melt-quenched amorphous Ti0.5Si0.32Ta0.18O2.09
functional: ML-r²SCAN+rVV10
remark: a learned potential made the glass
E: 85 GPa

melt-quenched amorphous P0.62Sr0.38O1.93
functional: ML-r²SCAN+rVV10
remark: a learned potential made the glass
E: 47.2 GPa

melt-quenched amorphous Ta0.48Bi0.44Al0.08O1.98
functional: ML-r²SCAN+rVV10
remark: a learned potential made the glass
E: 69 GPa

a-Co0.73Au0.27
functional: ML-r²SCAN
remark: a learned potential made the glass; the modulus is about 15% above a fully relaxed glass's
E: 111 GPa

melt-quenched amorphous B0.42Br0.58 (1.910 g/cc)
functional: ML-r²SCAN+rVV10
remark: a learned potential made the glass
E: 32.2 GPa

melt-quenched amorphous bismuth lanthanum zirconium oxynitride (La/(Bi+La+Zr) = 0.3, Zr/(Bi+La+Zr) = 0.09, N/(N+O) = 0.29)
functional: ML-r²SCAN+rVV10
remark: a learned potential made the glass
E: 55 GPa

melt-quenched amorphous Ge0.35Si0.18As0.22Se0.25
functional: ML-r²SCAN+rVV10
remark: a learned potential made the glass
E: 44.2 GPa

amorphous Ni53La34Hf9Al4 oxide
functional: ML-r²SCAN+rVV10
remark: a learned potential made the glass
E: 92 GPa

melt-quenched amorphous Si0.43Ta0.33Nb0.24O2.29
functional: ML-r²SCAN+rVV10
remark: a learned potential made the glass
E: 69 GPa

melt-quenched amorphous Sn0.6W0.27In0.13O2.21
functional: ML-r²SCAN+rVV10
remark: a learned potential made the glass
E: 95 GPa

melt-quenched amorphous As0.33P0.25S0.42
functional: ML-r²SCAN+rVV10
remark: a learned potential made the glass
E: 17.7 GPa

melt-quenched amorphous silicon phosphorus oxynitride (P/(Si+P) = 0.19, N/(N+O) = 0.3)
functional: ML-r²SCAN+rVV10
remark: a learned potential made the glass
E: 108 GPa

melt-quenched amorphous Si0.15Sb0.11Se0.74
functional: ML-r²SCAN+rVV10
remark: a learned potential made the glass
E: 13.6 GPa

amorphous In21As23Se56
functional: ML-r²SCAN+rVV10
remark: a learned potential made the glass
E: 24.8 GPa

melt-quenched amorphous Y0.14As0.3S0.56
functional: ML-r²SCAN+rVV10
remark: a learned potential made the glass
E: 25.7 GPa

melt-quenched amorphous Sn0.52Bi0.27Zn0.16In0.05O1.68
functional: ML-r²SCAN+rVV10
remark: a learned potential made the glass
E: 91 GPa

amorphous B43Si43P14 oxide
functional: ML-r²SCAN+rVV10
remark: a learned potential made the glass
E: 43.6 GPa

amorphous Bi82Ti18 oxide
functional: ML-r²SCAN+rVV10
remark: a learned potential made the glass
E: 50.1 GPa

amorphous Co49Fe19Si19Nb13
functional: ML-r²SCAN
remark: a learned potential made the glass; the modulus is about 15% above a fully relaxed glass's
E: 172 GPa

amorphous Mo80Ta20 oxide
functional: ML-r²SCAN+rVV10
remark: a learned potential made the glass
E: 47.3 GPa

amorphous W70B30 oxide
functional: ML-r²SCAN+rVV10
remark: a learned potential made the glass
E: 36.7 GPa

melt-quenched amorphous hafnium aluminum oxynitride (Al/(Hf+Al) = 0.27, N/(N+O) = 0.42)
functional: ML-r²SCAN+rVV10
remark: a learned potential made the glass
E: 167 GPa

melt-quenched amorphous Si0.6Mg0.3P0.1O1.75
functional: ML-r²SCAN+rVV10
remark: a learned potential made the glass
E: 74 GPa

amorphous Si78Co22 oxide
functional: ML-r²SCAN+rVV10
remark: a learned potential made the glass
E: 64 GPa

amorphous La76Ni24 oxide
functional: ML-r²SCAN+rVV10
remark: a learned potential made the glass
E: 78 GPa

amorphous Zr68La17Lu15 oxide
functional: ML-r²SCAN+rVV10
remark: a learned potential made the glass
E: 123 GPa

amorphous C65Si35 at 2.686 g/cm³
functional: ML-r²SCAN+rVV10
remark: a learned potential made the glass
E: 258 GPa

melt-quenched amorphous Bi0.61H0.39 (1.953 g/cc)
functional: ML-r²SCAN+rVV10
remark: a learned potential made the glass
E: 35.6 GPa

melt-quenched amorphous Ge0.48Si0.19Se0.33
functional: ML-r²SCAN+rVV10
remark: a learned potential made the glass
E: 53 GPa

melt-quenched amorphous Si–B–C–N (7 at.% Si, 29 at.% B, 52 at.% C and 12 at.% N, 2.765 g/cc)
functional: ML-r²SCAN+rVV10
remark: a learned potential made the glass
E: 359 GPa

melt-quenched amorphous Ag0.25C0.55N0.2 (2.234 g/cc)
functional: ML-r²SCAN+rVV10
remark: a learned potential made the glass
E: 134 GPa

melt-quenched amorphous Si-C-H (41 at.% C and 10 at.% H, balance Si, 2.535 g/cc)
functional: ML-r²SCAN+rVV10
remark: a learned potential made the glass
E: 213 GPa